# Predictions of a model fitted to DFT for possibly hypothetical materials (not first-principles results)

Crystal & Theory & Energy per unit interface area [J/m^2] \\
\hline
Zr$_5$Si$_3$ contact on diamond(110) & ML-r2SCAN meta-GGA & 3.7 \\